# Properties predicted by machine learning for possibly hypothetical materials

a tetragonal TlInSe$_2$ (211)/tetragonal AlInP$_2$ (112) [zincblende (110)] stack was studied in ML-r2SCAN+rVV10 with HSE06 band edges, where its VBO (TlInSe$_2$ − AlInP$_2$) equals 0.31 eV. Within an ML model of the study of adsorption in HSE06+D4 (starting from r2SCAN's structures), a (0001) slab of europium zinc antimonide EuZn$_2$Sb$_2$ (#164) is found to have a ΔE$_{ads}$ of O (HSE06-D4) of 0.90 eV. V$_\text{O}^{0}$ in C$_{12}$H$_{21}$ClN$_2$O (#2) (O-rich) was studied in ML-r²SCAN, where its defect formation enthalpy ΔH$_f$ equals 2.95 eV. Within ML-r2SCAN+rVV10, the (010) surface of Tl2Ag2SnTe4 (Fmm2) (from the bulk band edges) is found to have a valence band maximum below the vacuum level of 4.50 eV. Within ML-r²SCAN, KSrNb$_2$O$_5$F (#123) is found to have a predicted E$_{gap}$ of 0.00 eV. a-SiTaON (31.6 at.% Si, 4.3 at.% Ta, 44.2 at.% O and 19.9 at.% N) was studied in an ML model of a learned potential, where its mass per unit volume equals 3.26 g cm⁻³. P63/mmc Zr(10-10) on I4/mmm Ca4P2O(101) was studied in ML-r2SCAN+rVV10 with HSE06 band edges (remark: this method failed a lab check), where its Schottky barrier to the conduction band equals 0.23 eV. the dysprosium niobium vanadium oxide Dy$_4$Nb$_3$VO$_{16}$ (#176) was studied in ML-GGA-PBEsol (remark: 4f levels left out), where its predicted E$_{gap}$ equals 2.63 eV. Within ML-r²SCAN, amorphous aluminum silicon scandium oxide (Al$_{0.55}$Si$_{0.33}$Sc$_{0.12}$O$_{1.665}$) (remark: a learned potential made the glass) is found to have an energy of formation (E$_{form}$) of -3.11 eV/atom. Within ML-r2SCAN+D3, a-Te-Ge-Ga (9 at.% Ge and 7 at.% Ga, balance Te) (remark: a learned potential made the glass) is found to have an energy of formation (E$_{form}$) of 0.03 eV/atom. VPt2 on GaSb(110) was studied in ML-r²SCAN, where its interface energy E$_{int}$ equals 0.43 J m-2. Within ML-r2SCAN+rVV10, amorphous Ti49Ge18In17Ga16 oxide (remark: a learned potential made the glass) is found to have a Young's modulus of 106 GPa.